Properties predicted by machine learning for possibly hypothetical materials (not calculations).

Bi (0001)–monolayer PtS<sub>2</sub> interface by ML-r2SCAN+rVV10 → work per unit area to rigidly separate the interface 0.33 J/m²
monoclinic ZrO<sub>2</sub> (111) covered by TaAs (001) by ML-r2SCAN+rVV10 with HSE06 band edges (remark: this method failed a lab check) → n-SBH 0.91 eV
Nb3Os on AlN(000-1) by ML-r2SCAN → interface energy E<sub>int</sub> 2.54 J/m²
tetragonal Ba2 F1 In1 O3 in P4/nmm, Tm incorporated on the In sublattice (Tm<sub>In</sub>) by ML-r2SCAN with HSE06 band edges (remark: further charges may be stable; 4f levels left out) → donor level (+/0) above E<sub>v</sub> 0.22 eV
trigonal As4 Ge1 In4 Si1 in P3m1 by ML-r2SCAN → isotopically pure average lattice thermal conductivity at 300 K (r2SCAN, BTE) 20.8 W m-1 K-1
MgCo3Ge in R-3m, (0001) surface by an ML model of the study of adsorption in HSE06 (starting from r2SCAN's structures) → DFT-HSE06 adsorption energy of atomic oxygen -0.36 eV
Hf (0001)–monolayer GaTe interface by ML-r2SCAN+rVV10 with HSE06 band edges (remark: this method failed a lab check) → n-SBH 0.73 eV
W (100)–monolayer Bi<sub>2</sub>Te<sub>3</sub> interface by ML-r2SCAN+rVV10 with HSE06 band edges (remark: this method failed a lab check) → n-SBH -0.59 eV